Estimates for ideal, clean interfaces

Crystal, Theory, Remark, Work of separation W_sep [J/m²]
rhombohedral Bi(0001)/hexagonal TaB2(0001) junction, ML-r²SCAN+rVV10, -, 1.4
orthorhombic FeAl6(111)/γ-Ni(100) junction, ML-r²SCAN+rVV10, -, 4.5
TiO2(101) [P42/mnm]/hexagonal BeO(0001)A junction, ML-r²SCAN+rVV10, -, 3.1
cubic SrHg(111)/hexagonal La(0001) junction, ML-r²SCAN+rVV10, -, 1.5
orthorhombic Cu3Sn(100)/chalcopyrite CaGeN2(100) junction, ML-r²SCAN+rVV10, this method failed a lab check: work of separation, 1.8
body-centered cubic Ta(110)/bcc Cr(110) junction, ML-r²SCAN+rVV10, -, 4.3
hexagonal close-packed Lu(0001)/tetragonal PbTiO3(100) junction, ML-r²SCAN+rVV10, this method failed a lab check: work of separation, 3
cubic Nb3Sn(111)/hexagonal C(0001) junction, ML-r²SCAN+rVV10, -, 0.9
hexagonal WC(11-20)/rhombohedral B13C2(01-12) junction, ML-r²SCAN+rVV10, -, 5.3
bct In(110)/hexagonal CdS(11-20) junction, ML-r²SCAN+rVV10, this method failed a lab check: work of separation, 0.5
body-centered cubic Nb(110)/cubic LaPb3(110) junction, ML-r²SCAN+rVV10, -, 2.2
R-3m MoB2(01-12) on P6/mmm VB2(10-12), ML-r²SCAN+rVV10, -, 3.7
orthorhombic Y3Ge5(010)/CsCl-type TbMg(110) junction, ML-r²SCAN+rVV10, -, 1.8
tetragonal Cr5B3(001)/3C-Ag(100) junction, ML-r²SCAN+rVV10, -, 3
Fm-3m PbSe(100) on Imma Zn2SnO4(001) [spinel (100)], ML-r²SCAN+rVV10, -, 1.1
rhombohedral Ca2Pt3O8(0001)/cubic MgRh2O4(111) junction, ML-r²SCAN+rVV10, -, 2.5